ML-r2SCAN with HSE06's shift gives amorphous Ta45La36Hf19 oxide (remark: a learned potential made the glass; this method failed a lab check) an estimated Tauc gap of 5.04 eV.

ML-r2SCAN with HSE06 band edges predicts that the 4H-SiC(000-1)–YH$_{2}$ interface (remark: this method failed a lab check) has an electron barrier of 2.28 eV.